ML-r²SCAN+rVV10 predicts that glassy titanium silicon strontium oxide (Ti₀.₆₅Si₀.₂₂Sr₀.₁₃O₁.₈₇) (remark: a learned potential made the glass) has a tensile modulus of 93 GPa.

ML-HSE06 predicts that the B vacancy in B₃GaO₆ [R3̄] (remark: further charges may be stable) has an ε(+/0) − Ev of 2.18 eV.

ML-HSE06 gives LiSr2AuN2 [P42/mnm] a predicted band gap Eg of 1.35 eV.

ML-r²SCAN+rVV10 with HSE06 band edges gives a Sr₂TiO₄ (001) [I4/mmm]/Si (111) [Fd3̄m] stack a valence band offset (film relative to the substrate) of -2.99 eV.

ML-r2SCAN gives Zn3AlSn [P21/m] a plasma frequency ωp of 7.30 eV.

ML-r2SCAN predicts that CaHo₂Zn₂Ag₄Ir₂ [C2/m] has a modulus of rigidity of 32.1 GPa.

ML-r²SCAN+rVV10 gives the (0001) facet of strontium niobium oxide (Sr₃Nb₂O₈) [R3̄m] a surface energy σ of 0.88 J m⁻².

ML-r²SCAN+rVV10 predicts that Mg (0001) on top of Ta₂B (101) (CuAl2 type) (remark: this method failed a lab check) has a work of separation of 2.69 J m⁻².

ML-r²SCAN+rVV10 predicts that the (001) surface of CuSnSbSe3 [P21/m] (from the bulk band edges) has an ionization potential (IP) of 4.68 eV.

ML-r²SCAN+rVV10 with HSE06 band edges predicts that a Li-for-Mn substitution in Mn₄Te₃Se [P6̄m2] (remark: further charges may be stable) has an ε(0/−) − Ev of 0.05 eV.

ML-HSE06+SOC gives a Zn₀.₂₅Mg₀.₇₅Se₀.₇₅Te₀.₂₅/Hg₀.₁₈₇₅Zn₀.₈₁₂₅Se₀.₀₆₂₅Te₀.₉₃₇₅ heterostructure, strained to CdSe₀.₇₅Te₀.₂₅ (110) (remark: this method failed a lab check) a conduction band offset (second layer relative to the first layer) of -0.02 eV.

ML-r2SCAN gives the (102) surface of ZnSeO4 [Pnma] an ionization potential (IP) of 8.23 eV.